Zn2NCl (Pnma) by ML-DD-r2SCANH with spin-orbit coupling -> DD-r2SCANH minimum direct gap minus fundamental gap 0.004 eV
Na7SrTa7SnO24 (Cc) by ML-DD-r2SCANH with spin-orbit coupling -> DD-r2SCANH minimum direct gap minus fundamental gap 0.020 eV
C6H14ClNO (P21) by ML-DD-r2SCANH -> DD-r2SCANH minimum direct gap minus fundamental gap 0.035 eV
Li2CdCl4 (Fd-3m) by ML-DD-r2SCANH with spin-orbit coupling -> DD-r2SCANH minimum direct gap minus fundamental gap 0.001 eV
ordered W0.75Mo0.25Se2 (P-6m2) by ML-DD-r2SCANH with spin-orbit coupling -> DD-r2SCANH minimum direct gap minus fundamental gap 0.146 eV
Na2CuF4 (P2_1/c) by ML-DD-r2SCANH with spin-orbit coupling -> DD-r2SCANH minimum direct gap minus fundamental gap 0.024 eV
Rb5InSe4 (Pmmn) by ML-DD-r2SCANH with spin-orbit coupling -> DD-r2SCANH minimum direct gap minus fundamental gap 0.000 eV
ZrHg4GeO8 (Pmna) by ML-DD-r2SCANH with spin-orbit coupling -> DD-r2SCANH minimum direct gap minus fundamental gap 0.037 eV
Sr3LiZn3Sb3H4 (P2/c) by ML-DD-r2SCANH with spin-orbit coupling -> DD-r2SCANH minimum direct gap minus fundamental gap 0.109 eV
Al4In4AsP7 (Pmc2_1) by ML-DD-r2SCANH with spin-orbit coupling -> DD-r2SCANH minimum direct gap minus fundamental gap 0.010 eV
normal spinel Li2ZnCl4 by ML-DD-r2SCANH with spin-orbit coupling -> DD-r2SCANH minimum direct gap minus fundamental gap 0.000 eV
GaInSe3 (Pnma) by ML-DD-r2SCANH with spin-orbit coupling -> DD-r2SCANH minimum direct gap minus fundamental gap 0.017 eV